# A fitted model's guesses for real and hypothetical materials (not simulated directly)

ML-DFT (r2SCAN) run on CaB2TeO6 [#163] finished: isotope-pure κph at T = 300 K, averaged over directions (BTE, r2SCAN) = 3.9 W/m·K